Approximate values from a learned model for known or invented materials (not simulated directly)

Within ML-r²SCAN, tetragonal Sn₂CdMgP₄ (I4̄) is found to have an electronic permittivity by r2SCAN of 9.
Within ML-r²SCAN, orthorhombic TiPb₂O₅ (Pnma) is found to have an electronic permittivity of 6.2.
Within ML-r²SCAN, monoclinic BiLuO₃ (C2/c) is found to have an electronic permittivity by r2SCAN of 4.7.
K6Ba3Np2UO15 (Imm2) was studied in ML-HSE06, where its electronic permittivity equals 3.2.
Within ML-HSE06, monoclinic CaBaSiS₄ (P2₁/m) is found to have an electronic permittivity of 4.4.
Within ML-HSE06, monoclinic ZnNa₂Ge₃S₆ (Pc) is found to have an electronic permittivity of 5.2.
Within ML-r²SCAN, KNbSI4 (C2) is found to have an electronic permittivity by r2SCAN of 5.6.
NbOBr2 (C2) was studied in ML-HSE06, where its electronic permittivity equals 5.2.
Within ML-r²SCAN, rhombohedral YLiS₂ (R3̄m) is found to have an electronic permittivity by r2SCAN of 5.3.
Within ML-HSE06, AgCuVO4 (Imma) is found to have an electronic permittivity of 4.9.
orthorhombic TlLaS₂O₈ (Ama2) was studied in ML-r²SCAN, where its electronic permittivity equals 2.9.
Within ML-r2SCAN and r2SCAN+rVV10, orthorhombic HgAgZnAlTe₄ (Pbcm) is found to have an electronic permittivity of 9.
rhombohedral ScHf₂NaBa₅S₁₂O (R3m) was studied in ML-r²SCAN, where its electronic permittivity by r2SCAN equals 5.5.
orthorhombic PbRb₂O₃ (Cmc2₁) was studied in ML-r²SCAN, where its electronic permittivity equals 3.5.
Mg3CdSe4 (P-43m) was studied in ML-HSE06, where its electronic permittivity equals 4.6.
orthorhombic InScO₃ (Pnma) was studied in ML-r²SCAN, where its electronic permittivity equals 4.6.
Within ML-HSE06, cubic Pb₂Tm₂O₇ (Fd3̄m) is found to have an electronic permittivity of 4.7.
triclinic Al₃Be₂Zn₂Ag₃S₁₀ (P1) was studied in ML-r²SCAN, where its electronic permittivity by r2SCAN equals 5.3.
Within ML-r²SCAN, hexagonal Na₃Rb₃As₂ (P6₃/mmc) is found to have an electronic permittivity of 6.6.
orthorhombic Sr₅SeO₄ (Immm) was studied in ML-HSE06, where its electronic permittivity equals 3.7.
GaSbO4 (R3) was studied in ML-PBEsol+U, where its electronic permittivity equals 3.8.
Within ML-r²SCAN, orthorhombic PaCuKS₃ (Cmcm) is found to have an electronic permittivity by r2SCAN of 5.7.
Within ML-r²SCAN, trigonal Sn₂Ag₂Mg₈SrGeO₁₄ (P3) is found to have an electronic permittivity of 4.3.
monoclinic Sr₃O₄H₂ (P2) was studied in ML-r²SCAN, where its electronic permittivity by r2SCAN equals 3.1.
orthorhombic GaEr₃S₆ (Cmc2₁) was studied in ML-r²SCAN, where its electronic permittivity by r2SCAN equals 6.0.
monoclinic PdSr₂F₆ (P2/m) was studied in ML-r²SCAN, where its electronic permittivity equals 2.5.
Within ML-r²SCAN, monoclinic Mo₂Hg₂O₇ (P2/c) is found to have an electronic permittivity by r2SCAN of 5.2.
Within ML-HSE06, orthorhombic Bi₂InCsSb₂ (Pnma) is found to have an electronic permittivity of 14.
triclinic C₁₄H₁₉N₃O₃ (P1̄) was studied in ML-r2SCAN and r2SCAN+rVV10, where its electronic permittivity equals 2.8.
Within ML-r²SCAN, monoclinic AlSiO₃ (C2/c) is found to have an electronic permittivity by r2SCAN of 3.0.
Within ML-r2SCAN and r2SCAN+rVV10, monoclinic K₃SiPS₆ (C2) is found to have an electronic permittivity of 3.6.
Within ML-r2SCAN+U and HSE06, monoclinic CoBa₂I₄ (P2₁/c) is found to have an electronic permittivity of 4.1.